Estimates, from a fitted model

Each compound, then its ML-estimated modulus of compression [GPa]
YSe2ClO4: 32.5
Sc0.5Hf0.1F3.5 (Pm-3m, no. 221): 16.0
Nd2Rh3SeF13: 73
EuV2O5: 67
MgSn: 41.1
Zn2.8Ca0.2O4: 139
Sr2CaSn4B2O14: 129
Cu1.73Ag0.05S: 82
Sb3Ru: 103
CuBiW2O7: 87
Sr2MnReS6: 61
CsC3: 22.1
Pr1.96Tm2SrY0.04O7: 135
HfIr: 213
Eu6Ge3Rh2O18: 162
AlGa12: 61
NiH4CSO4: 34.4
Mn0.4Ba0.6O: 79
Ba6Fe2Ti4O17 (P63/mmc, no. 194): 138
EuNO3: 63
BaGe3Ru: 72
PO: 12.5
Sc0.89Ir2Sb1.11: 183
Mn2GaC: 146